All results below come from a machine-learned surrogate that estimates what the named method would give; none is a calculation or measurement. Some random noise has been added.

For Ag substituting for Ga and Sn substituting for Ga side by side in GaN (remark: all defects neutral), the pairwise binding energy expected from surrogate HSE06 is 2.6 eV.
We consider the first-neighbour pair formed by Au on the B sublattice and Nb substituting for B in cubic BN (remark: all defects neutral), for which the surrogate HSE06 pairwise binding energy is 4.6 eV.
Note on Ba substituting for Ga directly beside a vacancy left by a missing P atom in GaP (F-43m): pair binding energy (neutral charge states, negative if unbound) with surrogate HSE06 is about 4.34 eV.
[surrogate HSE06] The pair binding energy (energy of the isolated neutral defects minus that of the neutral pair) for substitutional Ti on the Al site and vanadium on the Al sublattice on neighbouring sites in wurtzite AlN is about 0.7 eV.
In this work, the pair binding energy for the first-neighbour pair formed by a single Ga atom replacing Zn and the Ru interstitial in zinc-blende ZnS (remark: all defects neutral) at the surrogate HSE06 level is 0.9 eV.
In the case of an interstitial Cl atom immediately neighbouring the Hf interstitial in ZnSe (F-43m), the binding energy (energy released when two neutral defects form a neutral pair) from surrogate HSE06 is 3.5 eV.
Next is one Fe atom in place of a host Sc atom and Mg occupying one Sc site side by side in Sc2O3 (Ia-3), where surrogate HSE06 puts the complex binding energy (sum of the two neutral formation energies minus that of the neutral pair) at 0.6 eV.
With the surrogate HSE06 functional, the neutral-pair binding energy (positive when the pair is more stable than its separate neutral parts) for Si2N2O with one Zr atom in an interstitial position sitting right next to one Ta atom in place of a host Si atom works out to about 1.2 eV.
The surrogate HSE06 data give the pairing energy (isolated neutral defects minus neutral pair, positive if bound) for the nearest-neighbour configuration of the H-on-O substitution and the Zn-on-Si substitution in hafnon, HfSiO4 as 2.68 eV.
With exchange and correlation described by surrogate HSE06, the neutral binding energy (referenced to the two isolated neutral defects, positive if pairing is favoured) for S substituting for O paired with one As atom in place of a host Be atom at nearest-neighbour distance in wurtzite BeO is about 0.7 eV.
The association energy (energy released on pairing, with all species neutral) that surrogate HSE06 assigns to a complex of the Ni_i defect and a single Ag interstitial at nearest-neighbour separation in LaAlO3 (R-3c) is 0.6 eV.
Evaluating the defect-pair binding energy (all species neutral, positive for attraction) for the nearest-neighbour configuration of Hf at a site normally held by Zr and the Ru-on-Si substitution in zircon, ZrSiO4 with surrogate HSE06 gives 0.5 eV.
In surrogate HSE06, the defect-defect binding energy associated with the Br_O substitutional defect directly beside an interstitial Ti atom in quartz-type GeO2 (remark: all defects neutral) is -1.02 eV.
Note that the surrogate HSE06 binding energy (cost of moving the two defects far apart, all species neutral) for B occupying one W site and the W monovacancy in adjacent positions in the monolayer WSe2 lattice is 1.22 eV.
